Rough figures, taken from calculations and perturbed at random

Crystal, System, Theory, Binding energy (positive if they attract) (Fermi level at mid-gap) [eV]
baddeleyite-type HfO2, Nb-H pair (Nb_Hf–H_i), approximate HSE06, -0.29